A fitted model's guesses for possibly hypothetical materials (not first-principles results)

ML-r2SCAN shifted to the HSE06 gap predicts that La2OSH2 [R-3m] has a refractive index at 589 nm (across c) of 2.4. ML-r²SCAN gives AlRhTi2 [I4/mmm, tetragonal] a resistivity times mean free path along worst axis of 25 ×10⁻¹⁶ Ω m². ML-r²SCAN gives Al3Pd2In2 [C2/m, monoclinic] an absorption of a small sphere in water (400 to 700 nm) of 13 μm²/μm³. ML-HSE gives C15H8ClIrO2 [P-1] a predicted band gap with spin-orbit coupling of 2.7 eV. ML-r²SCAN gives Ga2MnSe3S [P-3c1, trigonal] a vibrational free energy (50 K) of 31 meV/atom. ML-r²SCAN gives Al3GaCs5 [P63/mcm, hexagonal] a sunlight absorbed by an opaque piece of 60 %. ML-r²SCAN gives RuN2Ga [P4/mmm, tetragonal] a formation energy with spin-orbit coupling of 0.0 eV/atom. ML-r2SCAN+rVV10 predicts that CaAg6GeBi4 [C2/m, monoclinic] has a colour CIELAB (L*) of 82. ML-r2SCAN and r2SCAN+rVV10 predicts that BaZn2GeSeS3 [P1] has an electronic polarisability of 29 Å³ per formula unit. ML-r²SCAN gives the (102) facet of Mo2Cu2O5 [P2/m, monoclinic] a tensile surface stress averaged over directions of 0.2 N/m. ML-r²SCAN gives ordered Zr0.75Ti0.25Sb [P3m1, trigonal] a reflectance (dip in reflectance) of 42 %. ML-r²SCAN predicts that GaRh3Ba2Ge4 [P-4m2, tetragonal] has a states at the Fermi level of 0.62 per eV per atom. ML-r2SCAN+U predicts that MoCu3FeTlO6 [P213, cubic] has an isochoric specific heat at 298 K of 0.38 J/(g K). ML-DD-r2SCANH with spin-orbit coupling predicts that Sn2CrSr5Te2N7 [C2/c, monoclinic] has an excess of the least direct gap over the band gap by DD-r2SCANH of 0.03 eV. ML-r²SCAN predicts that SrGa6Sn [Cmmm] has a least unscreened plasma energy over polarisations of 5.1 eV. ML-r2SCAN and PBEsol+U gives CrInZnSe4 [Imma, orthorhombic] a strongest infrared line's intensity of 346 km/mol. ML-r2SCAN+U gives HoScTeO6 [P-31c] (at 300 K) a four phonon percent of heat carrying phonons scattering of 3.3. ML-r²SCAN predicts that Bi2Co4MnV [P-1, triclinic] has a size of the spin polarisation at Fermi level of 14 %. ML-r²SCAN gives TiGe2C [Cmcm, orthorhombic] an absorption of a small sphere in water (700 to 1350 nm) of 3.8 μm²/μm³. ML-r2SCAN+U gives CoLaSO6 [P312, trigonal] a bulk over shear modulus of 2.5. ML-r²SCAN predicts that BaSiTeO6 [P312] (at 300 K) has a heat capacity weighted anharmonic linewidth percent of frequency of 1.0. ML-r²SCAN predicts that MgCaNa4Si2S8 [R-3m, rhombohedral] has a total infrared intensity of 5745 km/mol. ML-r²SCAN gives GeScNi2Si4 [I4mm, tetragonal] a mean interband ε2 from 800 to 2500 nm of 38. ML-r²SCAN predicts that Bi2Ag4Fe3La15 [P-62m, hexagonal] has an interband ε2 (0.75 eV) of 55.